# Machine-learning estimates for real and hypothetical materials

At the ML-DFT (r2SCAN) level, Zn15Al in P42mc shows a smallest principal Drude plasma energy ħω_p of 8.19 eV.
At the ML-DFT (r2SCAN) level, Co6Ir2B in No. 84 shows a smallest principal Drude plasma energy ħω_p of 3.65 eV.
According to ML-DFT (r2SCAN), TiNi3Ge2 in No. 191 has a smallest principal Drude plasma energy ħω_p of 2.69 eV.
At the ML-DFT (r2SCAN) level, SrNiAl3 in No. 62 shows a smallest principal Drude plasma energy ħω_p of 2.44 eV.
According to ML-DFT (r2SCAN), SrGa4Zn2 in No. 15 has a smallest principal Drude plasma energy ħω_p of 3.34 eV.
At the ML-r²SCAN+rVV10 level, AuGa2Se4 in No. 111 shows a smallest principal Drude plasma energy ħω_p of 1.32 eV.
At the ML-DFT (r2SCAN) level, La2MgRh2 in No. 115 shows a smallest principal Drude plasma energy ħω_p of 2.42 eV.
At the ML-DFT (r2SCAN) level, LaNi2Ge2 in No. 129 shows a smallest principal Drude plasma energy ħω_p of 2.98 eV.
At the ML-DFT (r2SCAN) level, BaGa2Bi in No. 8 shows a smallest principal Drude plasma energy ħω_p of 1.76 eV.
According to ML-DFT (r2SCAN), YTi2Fe3 in No. 123 has a smallest principal Drude plasma energy ħω_p of 3.57 eV.
At the ML-DFT (r2SCAN) level, CaCu2As2 in No. 25 shows a smallest principal Drude plasma energy ħω_p of 2.74 eV.
According to ML-DFT (r2SCAN), FeNi in C2/m has a smallest principal Drude plasma energy ħω_p of 6.35 eV.
According to ML-DFT (r2SCAN), PdTi4Mo5 in No. 123 has a smallest principal Drude plasma energy ħω_p of 3.51 eV.
According to ML-DFT (r2SCAN), Y2MnIr3 in P63/mmc has a smallest principal Drude plasma energy ħω_p of 2.67 eV.
At the ML-DFT (r2SCAN) level, Bi2Rh3InSn4 in No. 115 shows a smallest principal Drude plasma energy ħω_p of 3.02 eV.
According to ML-DFT (r2SCAN), Au4ZrSb in P1 has a smallest principal Drude plasma energy ħω_p of 3.06 eV.
According to ML-DFT (r2SCAN), MoIrPt2 in No. 148 has a smallest principal Drude plasma energy ħω_p of 3.73 eV.
According to ML-DFT (r2SCAN), SbLa8O4 in No. 87 has a smallest principal Drude plasma energy ħω_p of 1.73 eV.
At the ML-DFT (r2SCAN) level, HfWCr in No. 74 shows a smallest principal Drude plasma energy ħω_p of 3.29 eV.
At the ML-DFT (r2SCAN) level, Y2MnZn9Au3 in No. 12 shows a smallest principal Drude plasma energy ħω_p of 2.83 eV.
At the ML-DFT (r2SCAN) level, Sr4Cu3In in Pmm2 shows a smallest principal Drude plasma energy ħω_p of 2.22 eV.
According to ML-DFT (r2SCAN), TaRh3Fe2 in No. 123 has a smallest principal Drude plasma energy ħω_p of 3.05 eV.
According to ML-DFT (r2SCAN), Sr2NiCuLa6 in No. 166 has a smallest principal Drude plasma energy ħω_p of 1.94 eV.
According to ML-DFT (r2SCAN), Fe2Ir3In in No. 123 has a smallest principal Drude plasma energy ħω_p of 3.00 eV.
At the ML-DFT (r2SCAN) level, SrMgAu2Si2 in No. 164 shows a smallest principal Drude plasma energy ħω_p of 4.08 eV.
At the ML-DFT (r2SCAN) level, La2NiIr3Co4 in Cmcm shows a smallest principal Drude plasma energy ħω_p of 2.08 eV.
At the ML-DFT (r2SCAN) level, Ca3Ga4Ir2Pt2 in I-43m shows a smallest principal Drude plasma energy ħω_p of 2.52 eV.
According to ML-DFT (r2SCAN), Ag3Al2Ge4 in No. 5 has a smallest principal Drude plasma energy ħω_p of 2.87 eV.
At the ML-DFT (r2SCAN) level, La2Y3Ga2Ni3C10 in No. 63 shows a smallest principal Drude plasma energy ħω_p of 1.52 eV.
According to ML-DFT (r2SCAN), Y5Ga2Bi in I4/mcm has a smallest principal Drude plasma energy ħω_p of 1.72 eV.
At the ML-DFT (r2SCAN) level, Ni12ZnIn3 in P4/mmm shows a smallest principal Drude plasma energy ħω_p of 3.58 eV.